Surrogate-model predictions

Task: estimate the ML-estimated r2SCAN+rVV10 result for I4/mcm TiSb2(101) on Fm-3m Cu(100).
Answer: interfacial work of separation 2.23 J/m^2

Task: estimate the ML-estimated r2SCAN+rVV10 result for P63/mmc Ti2AlC(0001) on Pm-3m YPt3(100).
Answer: interfacial work of separation 5.62 J/m^2

Q: What does ML-estimated r2SCAN+rVV10 give for C2/m TaAs2(20-1) on Fm-3m CaF2(111) (remark: this method failed a lab check: work of separation)?
A: The interfacial work of separation is 0.34 J/m^2.

Q: What does ML-estimated r2SCAN+rVV10 give for Pm-3m MgAg(110) on P21/c MoO2(10-1)?
A: The interfacial work of separation is 1.95 J/m^2.

Q: What does ML-estimated r2SCAN+rVV10 give for the face-centered cubic nickel(100)/monoclinic aluminum niobate (001) interface (remark: this method failed a lab check: work of separation)?
A: The interfacial work of separation is 1.05 J/m^2.

Q: What does ML-estimated r2SCAN+rVV10 give for the face-centered cubic gold(111)/cubic LuMg(100) interface?
A: The interfacial work of separation is 3.92 J/m^2.

Task: estimate the ML-estimated r2SCAN+rVV10 result for Fd-3m YPt2(110) on Fm-3m ScB12(100).
Answer: interfacial work of separation 3.02 J/m^2

Task: estimate the ML-estimated r2SCAN+rVV10 result for the β-BeO<sub>2</sub>H<sub>2</sub>(001)/hexagonal lithium arsenide (10-11) interface.
Answer: interfacial work of separation 0.84 J/m^2